{"compound": "In (101)/Li2SiO3 (100) stack", "method": "ML-r²SCAN+rVV10 with HSE06 band edges", "φBn [eV]": 3.10}
{"compound": "Co (0001)/Ti-terminated CaTiO3 (010) stack", "method": "ML-r²SCAN+rVV10 with HSE06 band edges", "φBn [eV]": 0.51}
{"compound": "Bi (0001)/CdF2 (111) stack", "method": "ML-r²SCAN+rVV10 with HSE06 band edges", "φBn [eV]": 0.45}
{"compound": "CoAl (110)/K-terminated KMgF3 (001) stack", "method": "ML-r²SCAN+rVV10 with HSE06 band edges", "φBn [eV]": 5.24}
{"compound": "Al3Sc (111)/Sc2Si2O7 (110) stack", "method": "ML-r²SCAN+rVV10 with HSE06 band edges", "φBn [eV]": 1.51}
{"compound": "Pb(001) on BaWO4(101) (scheelite structure)", "method": "ML-r²SCAN+rVV10 with HSE06 band edges", "φBn [eV]": 2.87}
{"compound": "Ni (001)/4H-structured SiC (10−10) stack", "method": "ML-r²SCAN+rVV10 with HSE06 band edges", "φBn [eV]": 1.78}
{"compound": "Ga (010)/WO3 (001) stack", "method": "ML-r²SCAN+rVV10 with HSE06 band edges", "φBn [eV]": 0.07}
{"compound": "Rh (111)/YAlO3 (010) stack", "method": "ML-r²SCAN+rVV10 with HSE06 band edges", "φBn [eV]": 4.35}
{"compound": "Cu(001) on La-ended La2SiO5(010) (X1 oxyorthosilicate structure)", "method": "ML-r²SCAN+rVV10 with HSE06 band edges", "φBn [eV]": 2.33}
{"compound": "Nb (110)/BaO (001) stack", "method": "ML-r²SCAN+rVV10 with HSE06 band edges", "φBn [eV]": -0.06}
{"compound": "Ru (0001)/LaGaO3 (010) stack", "method": "ML-r²SCAN+rVV10 with HSE06 band edges", "φBn [eV]": 2.76}
{"compound": "Fe (110)/baddeleyite-structured ZrO2 (−111) stack", "method": "ML-r²SCAN+rVV10 with HSE06 band edges", "φBn [eV]": 1.45}
{"compound": "Pt (111)/PbF2 (110) stack", "method": "ML-r²SCAN+rVV10 with HSE06 band edges", "φBn [eV]": 3.34}
{"compound": "AgMg (110)/La2SiO5 (−101) stack", "method": "ML-r²SCAN+rVV10 with HSE06 band edges", "φBn [eV]": 2.01}
{"compound": "Cu (001)/YTaO4 (010) stack", "method": "ML-r²SCAN+rVV10 with HSE06 band edges", "φBn [eV]": 1.03}
{"compound": "Mg (0001)/SrHfO3 (001) stack", "method": "ML-r²SCAN+rVV10 with HSE06 band edges", "φBn [eV]": 1.10}
{"compound": "Re (0001)/Y2O3 (110) stack", "method": "ML-r²SCAN+rVV10 with HSE06 band edges", "φBn [eV]": 2.15}
{"compound": "CuPd (110)/LiF (001) stack", "method": "ML-r²SCAN+rVV10 with HSE06 band edges", "φBn [eV]": 6.39}
{"compound": "Ta (110)/NaCl (110) stack", "method": "ML-r²SCAN+rVV10 with HSE06 band edges", "φBn [eV]": 1.73}
{"compound": "Al (001)/LaAlO3 (11−20) stack", "method": "ML-r²SCAN+rVV10 with HSE06 band edges", "φBn [eV]": 1.05}
{"compound": "Sn (100)/Bi2O3 (−101) stack", "method": "ML-r²SCAN+rVV10 with HSE06 band edges", "φBn [eV]": 1.28}
{"compound": "Pb(001) on MgF2(101) (rutile structure)", "method": "ML-r²SCAN+rVV10 with HSE06 band edges", "φBn [eV]": 2.70}
{"compound": "Zn(0001) on BaO-ended BaSnO3(001) (cubic perovskite structure)", "method": "ML-r²SCAN+rVV10 with HSE06 band edges", "φBn [eV]": -0.26}
{"compound": "Os (0001)/Li2CO3 (001) stack", "method": "ML-r²SCAN+rVV10 with HSE06 band edges", "φBn [eV]": 4.59}
{"compound": "Ag (111)/LaOCl (001) stack", "method": "ML-r²SCAN+rVV10 with HSE06 band edges", "φBn [eV]": 1.64}
{"compound": "Ir (001)/PbWO4 (101) stack", "method": "ML-r²SCAN+rVV10 with HSE06 band edges", "φBn [eV]": 2.37}
{"compound": "In (101)/NaCl (001) stack", "method": "ML-r²SCAN+rVV10 with HSE06 band edges", "φBn [eV]": 2.71}
{"compound": "Bi(0001) on La-ended La2SiO5(010) (X1 oxyorthosilicate structure)", "method": "ML-r²SCAN+rVV10 with HSE06 band edges", "φBn [eV]": 2.87}
{"compound": "Ag (111)/SrF2 (111) stack", "method": "ML-r²SCAN+rVV10 with HSE06 band edges", "φBn [eV]": 3.66}
{"compound": "Cu (001)/MgF2 (101) stack", "method": "ML-r²SCAN+rVV10 with HSE06 band edges", "φBn [eV]": 3.11}
{"compound": "Ni(111) on BeAl2O4(100) (olivine structure)", "method": "ML-r²SCAN+rVV10 with HSE06 band edges", "φBn [eV]": 5.25}